magnesium selenide (MgSe) in Fm-3m, No. 225, temperature: 300 by ML-r²SCAN+rVV10 → direction-averaged phonon thermal conductivity of the isotopically pure crystal at 300 K from the Boltzmann transport equation with r2SCAN 11.4 W/m·K
LuBi2O4Cl in P4/mmm, No. 123 by ML-r²SCAN → electron effective mass m* 0.28 mₑ
Sc2MoO6 in C2/c by ML-HSE → E_f -2.92 eV atom⁻¹
film of AuGa on germanium(111) by ML-r²SCAN → interfacial energy σ 0.57 J/m2
Fm-3m CaS(100) on Fd-3m Ge(110), fit 2 by ML-r²SCAN+rVV10 with HSE06 band edges → barrier height for holes going from CaS to Ge -2.17 eV
amorphous Hf58Pd42 oxynitride with 13% N by ML-r²SCAN (remark: a learned potential made the glass) → low-frequency dielectric constant 19.8
Pnma Ni3B(001) on Fm-3m Rb2O(111) by ML-r²SCAN+rVV10 (remark: this method failed a lab check) → work per unit area to separate the interface into two free surfaces 0.66 J/m2
Mn6Al5Si6 in Pmm2, No. 25, neutral Mn vacancy (V_Mn), Mn-rich by ML-r²SCAN+rVV10 → defect formation enthalpy ΔHf 1.34 eV
Bi2Rh in I4/mmm, No. 139, (110) surface plane by ML-r²SCAN → workfunction 4.05 eV
amorphous SiO2/HfO2 with a dipole layer of Ga oxide (3.6×10¹⁴ cations/cm²) by ML-r²SCAN (remark: a learned potential made the glass; this method failed a lab check; the HfO2 is largely crystalline) → change in threshold voltage 0.134 V
Cd2SnSiN4 in I-4, No. 82 by ML-HSE → ion-clamped dielectric constant 5.83
Ag3NbO4 in P-43m, No. 215, O vacancy (V_O) by ML-HSE (remark: further charges may be stable) → (0/-1) acceptor level above the valence band 1.96 eV
Ce2CuSn5PtRh3 in Fdd2 by ML-r²SCAN → Drude plasma energy ħΩ_p 2.50 eV
Ca2O2S in I4/mmm by ML-HSE → predicted band-gap energy 3.80 eV
Li3SnBiSe5 in Pm, No. 6 by ML-G0W0 with spin-orbit coupling → predicted band-gap energy 1.50 eV
calcium indate (CaIn2O4) in P6322, No. 182 by ML-r²SCAN → predicted band-gap energy 1.95 eV
glassy Al0.52Ge0.48O0.87N0.58 by ML-r²SCAN (remark: a learned potential made the glass) → formation energy E_f -1.92 eV atom⁻¹
LaPtGa in P-62m, No. 189 by ML-r²SCAN → electrical resistivity at 300 K 66 μΩ·cm
CoC6O2N6H8 in C2/m, No. 12 by ML-r²SCAN, quasi-harmonic to first order → r²SCAN orientation-averaged coefficient of linear thermal expansion at 300 K 17.6 10⁻⁶/K
bismuth oxide (010) (P21/c) on a GST124(0001) (R-3m) substrate by ML-r²SCAN+rVV10 with HSE06 band edges → barrier height for holes going from Bi2O3 to GeSb2Te4 -1.26 eV
GaRhAl5 in P4/mmm, No. 123 by ML-r²SCAN → modulus of elasticity in shear 42.5 GPa
YNi2(111) (Fd-3m)/zirconium carbide (100) (Fm-3m) stack by ML-r²SCAN+rVV10 (remark: this method failed a lab check) → work per unit area to separate the interface into two free surfaces 2.76 J/m2
Tl(0001) on Mo2C(101) (ζ-Fe2N structure) by ML-r²SCAN+rVV10 (remark: this method failed a lab check) → reversible work per unit area to separate the interface into two free surfaces 1.90 J/m2
film of ScSn2 on gallium antimonide (110) by ML-r²SCAN with HSE06 band edges (remark: this method failed a lab check) → n-type SBH 0.23 eV